| compound | symmetry | case | theory | remark | result |
|---|---|---|---|---|---|
| amorphous 42.9La2O3–31.7MgO–15.9Al2O3–9.5TiO2 (mol%) | - | - | ML-r2SCAN+rVV10 | a learned potential made the glass | elastic modulus (E) 93 GPa |
| (Lu,B)O_x-inserted amorphous SiO2/HfO2 (inserted cations: 75% Lu, 25% B) | - | - | ML-DFT-r2SCAN | a learned potential made the glass; this method failed a lab check; the HfO2 is largely crystalline | gate threshold voltage shift -0.204 V |
| Ba2SrIn2O6 | I4/mmm, #139 | (001) surface plane, from the bulk band edges | ML-DFT-r2SCAN | - | IP 4.16 eV |
| Pd(001) on a BeO(11−20) substrate | - | - | ML-r2SCAN+rVV10 with HSE06 band edges | - | electron barrier height 5.65 eV |
| cubic RhSi(100)/orthorhombic AlInN2(010) [wurtzite (10-10)] interface | - | - | ML-r2SCAN+rVV10 with HSE06 band edges | this method failed a lab check | electron barrier height 0.59 eV |
| Tl(0001) on a LiF(110) substrate | - | - | ML-r2SCAN+rVV10 | this method failed a lab check | ideal work of separation (W_sep) 0.33 J m-2 |
| Ca2Cu3O4F2 | I4/mmm, #139 | at 300 K | ML-DFT-r2SCAN | - | isotopically pure lattice thermal conductivity 4.7 W/m·K |
| cubic CsAu(110) on a monoclinic TiS3(001) substrate | - | - | ML-r2SCAN+rVV10 with HSE06 band edges | - | valence-band offset (CsAu minus TiS3) 1.21 eV |
| BaAgRhSe3 | P21/m | - | ML-r2SCAN+rVV10 | - | shear elastic modulus 25.8 GPa |
| amorphous Si57B31Al12 oxynitride with 44% N | - | - | ML-r2SCAN+rVV10 | a learned potential made the glass | volumetric mass density 2.49 g/cm^3 |
| In3AlSb2As2 | Pm, #6 | - | ML-r2SCAN+rVV10 | - | conduction-band effective mass 0.061 m_0 |
| C13H11NSnTe | P-1, #2 | - | ML-r2SCAN+rVV10 | - | conduction-band effective mass 3.9 m_0 |
| InAlAs (In content 12.5%)/Zn0.5625Cd0.4375S0.625Se0.375 heterostructure, pseudomorphic on GaAs(001) | - | - | ML-HSE06 + SOC | this method failed a lab check | valence-band offset (In0.125Al0.875As minus Zn0.5625Cd0.4375S0.625Se0.375) 0.88 eV |
| Nb6NiRh5 | C2/m | - | ML-DFT-r2SCAN | - | plasma energy 4.85 eV |
| CsLaP2S6 | P2_1/c, #14 | - | ML-DFT-r2SCAN | - | B_0 20.7 GPa |
| LiAt | Fm-3m | - | ML-DFT-r2SCAN | - | ε_∞ 4.46 |
| MgZn7Hg14S22 | Pnma, #62 | - | ML-DFT-r2SCAN | - | ε_∞ 7.41 |
| Ru2Si on GaAs(001) | - | - | ML-DFT-r2SCAN | - | interfacial energy γ 1.13 J m-2 |
| AlN(10-10) covered by LaCo5 | - | - | ML-r2SCAN with HSE06 band edges | this method failed a lab check | electron barrier height 2.79 eV |
| rhombohedral KTbS2(0001) on a cubic InP(110) substrate | - | - | ML-r2SCAN+rVV10 with HSE06 band edges | 4f levels left out | valence-band offset (KTbS2 minus InP) 1.31 eV |
| Sc5AlNi8Au2 | P-4 | - | ML-DFT-r2SCAN | - | formation energy from the elements -0.51 eV/atom |
| Ga11RhAu3 | Pmmn, #59 | - | ML-DFT-r2SCAN | - | shear elastic modulus 29.7 GPa |
| amorphous 21.2Al2O3–41.2HfO2–37.6SiO2 (mol%) | - | - | ML-DFT-r2SCAN | a learned potential made the glass | static dielectric constant 9.6 |
| ZrC(100)/single-layer SnS2 junction | - | - | ML-r2SCAN+rVV10 with HSE06 band edges | this method failed a lab check | electron barrier height 0.14 eV |